Estimates for ideal, clean interfaces

[ML-predicted r2SCAN+rVV10] InSe (0001) (P-6m2) covered by tetragonal Gd2BiO2 (101) (remark: this method failed a lab check: work of separation): work of separation = 0.63 J/m²
[ML-predicted r2SCAN+rVV10] tetragonal HfH2 (112) covered by cubic TiN (100): work of separation = 2.14 J/m²
[ML-predicted r2SCAN+rVV10] hexagonal ZnO (11-20) covered by cubic Rh (100) (remark: this method failed a lab check: work of separation): work of separation = 2 J/m²
[ML-predicted r2SCAN+rVV10] Cmcm LaRh(010) on Fm-3m KF(100) (remark: this method failed a lab check: work of separation): work of separation = 0.32 J/m²
[ML-predicted r2SCAN+rVV10] Ti(0001) on Mo-ended Mo2B(001) (CuAl2 structure) (remark: this method has passed no lab check, and failed one on pairs that react): work of separation = 5.19 J/m²
[ML-predicted r2SCAN+rVV10] film of Pt (001) on Mo-terminated Mo3Si (110) (A15 type) (remark: this method has passed no lab check, and failed one on pairs that react): work of separation = 5.58 J/m²
[ML-predicted r2SCAN+rVV10] P63/mmc Ti3Al(0001) on Pmmn CuTe(001): work of separation = 1.84 J/m²
[ML-predicted r2SCAN+rVV10] hexagonal LaGa2 (10-11) covered by cubic TiRe (100): work of separation = 3.55 J/m²
[ML-predicted r2SCAN+rVV10] orthorhombic RuAl2 (001) covered by orthorhombic W2C (010) (remark: this method failed a lab check: work of separation): work of separation = 4.13 J/m²
[ML-predicted r2SCAN+rVV10] cubic PrMg2 (100) covered by tetragonal MoSi2 (001): work of separation = 3.21 J/m²
[ML-predicted r2SCAN+rVV10] I4/mmm Tb2O2Te(102) on Amm2 SrNb6O16(010): work of separation = 1.9 J/m²
[ML-predicted r2SCAN+rVV10] trigonal HfTe2 (0001) covered by cubic HfB12 (111): work of separation = 0.5 J/m²